Crystal & Space group & System & Theory & Result \\
\hline
(0001)-oriented PtRh$_2$ surface & P6$_3$/mmc & - & an ML model of the study of adsorption in HSE06 (starting from r²SCAN's structures) & HSE06 adsorption energy of H -0.59 eV \\
(10-14)-oriented AgCSc$_2$ surface & R-3m & - & ML-r2SCAN & r²SCAN ΔE$_{ads}$(H) -1.04 eV \\
YPt2Zn4 & P42/mnm & (301) surface & ML-RPBE & RPBE ΔE$_{ads}$(*H) -0.13 eV \\
(110)-oriented Bi$_7$CoLi$_{56}$Sr$_8$ surface & P4mm & - & an ML model of the study of adsorption in HSE06 (starting from r²SCAN's structures) & adsorption energy E$_{ads}$ of CO calculated with the HSE06 hybrid functional -1.41 eV \\
(001)-oriented CrPd$_6$Ti surface & P4/mmm & - & ML-RPBE & RPBE ΔE$_{ads}$(*S) -1.75 eV \\
(110)-oriented GaPd$_3$ surface & P4$_2$/n & - & ML-RPBE & CH$_3$ adsorption energy using the revised PBE functional of Hammer, Hansen and Nørskov 0.95 eV \\
(001)-oriented Al$_2$BiSr$_5$ surface & I4/mcm & - & ML-r2SCAN & r²SCAN ΔE$_{ads}$(F) -3.09 eV \\
(0001)-oriented Al$_7$B$_{18}$ surface & R-3m & - & an ML model of the study of adsorption in HSE06 (starting from r²SCAN's structures) & adsorption energy E$_{ads}$ of CO calculated with the HSE06 hybrid functional -1.11 eV \\
(410)-oriented Co$_3$P$_3$Re surface & Pnma & - & ML-RPBE & CH$_3$ adsorption energy using the revised PBE functional of Hammer, Hansen and Nørskov 0.33 eV \\
(102)-oriented Nb$_2$SbTa surface & Ama2 & - & ML-r2SCAN & ΔE_OH* (r2SCAN) -2.19 eV \\
GdLuSiO5 & P21/c & (11-1) surface & ML-BEEF-vdW, on RPBE's structures & BEEF-vdW-computed energy of adsorption for OH 1.00 eV \\
(113)-oriented LaMgOY$_2$ surface & P4/mmm & - & an ML model of the study of adsorption in HSE06 (starting from r²SCAN's structures) & HSE06 adsorption energy of H -1.07 eV \\
(110)-oriented CuSb$_3$Zr$_2$ surface & P-4m2 & - & ML-RPBE & RPBE ΔE$_{ads}$(*H) -0.24 eV \\
YAlGeO5 & Pbam & (010) surface & ML-RPBE & RPBE ΔE$_{ads}$(*O) 2.50 eV \\
(103)-oriented Ge$_2$Pt$_2$Tm surface & I4/mmm & - & an ML model of the study of adsorption in HSE06 (starting from r²SCAN+rVV10's structures) & HSE06 adsorption energy of H 0.00 eV \\
(113)-oriented As$_2$Ca$_2$Pd$_5$ surface & P4/mmm & - & an ML model of the study of adsorption in HSE06 (starting from r²SCAN's structures) & adsorption energy E$_{ads}$ of CO calculated with the HSE06 hybrid functional -1.61 eV \\
Zr2Te5 & Cmcm & (023) surface & ML-BEEF-vdW, on RPBE's structures & H adsorption energy (BEEF-vdW) 0.51 eV \\
Pd5Te4 & P21/c & (10-2) surface & an ML model of the study of adsorption in HSE06+D4 (starting from r²SCAN's structures) & H adsorption energy (HSE06+D4) -0.01 eV \\
Ni2Si2Zn & P3m1 & (11-20) surface & ML-r2SCAN & r²SCAN ΔE$_{ads}$(F) -1.15 eV \\
(111)-oriented Cu$_6$MgSi$_2$ surface & P4/mmm & - & an ML model of the study of adsorption in HSE06+D4 (starting from r²SCAN's structures) & H adsorption energy (HSE06+D4) -0.38 eV \\
(110)-oriented Li$_3$Ni$_3$Se$_2$ surface & I2$_1$3 & - & ML-RPBE & CO adsorption energy using the revised PBE functional of Hammer, Hansen and Nørskov -1.64 eV \\
(010)-oriented CsLaTe$_3$Zn surface & Cmcm & - & ML-r2SCAN & ΔE_CO* (r2SCAN) -0.21 eV \\
ErNbN$_2$ (0001) & R$\bar{3}$m, #166 & - & ML-BEEF-vdW, on RPBE's structures & O adsorption energy (BEEF-vdW) -2.20 eV \\
Sr3In4Ga2As6 & P63mc & (11-20) surface & an ML model of the study of adsorption in HSE06 (starting from r²SCAN's structures) & adsorption energy E$_{ads}$ of CO calculated with the HSE06 hybrid functional -0.38 eV \\